Surrogate-model predictions

gallium oxide (011̄2) [R3̄c] deposited on bismuth vanadate (010) [Pbcn]; estimated r2SCAN+rVV10; work of separation 1.7 J/m²
gallium oxide (011̄2) [R3̄c] deposited on rubidium iodide (110) [Fm3̄m]; estimated r2SCAN+rVV10; work of separation 0.4 J/m²
Ti₃B₄(001) [Immm] deposited on platinum(110) [Fm3̄m]; estimated r2SCAN+rVV10; work of separation 5.7 J/m²
LaRu₂(111) [Fd3̄m] deposited on strontium orthovanadate (0001) [R3̄m]; estimated r2SCAN+rVV10 (remark: this method failed a lab check: work of separation); work of separation 1.7 J/m²